the interface between PtCoO$_2$ and 4H-SiC(000$\bar{1}$) was studied in ML-r2SCAN with HSE06 band edges (remark: this method failed a lab check), where its electron barrier equals 1.78 eV.
the interface between LaSn$_3$ and α-Ga$_2$O$_3$(0001) was studied in ML-r2SCAN with HSE06 band edges (remark: this method failed a lab check), where its electron barrier equals 0.68 eV.
Within ML-r2SCAN with HSE06 band edges, VPt on Ga2AsP(110) (remark: this method failed a lab check) is found to have an electron barrier of 1.04 eV.
AuGa2 on GaN(0001) was studied in ML-r2SCAN with HSE06 band edges (remark: this method failed a lab check), where its electron barrier equals 0.93 eV.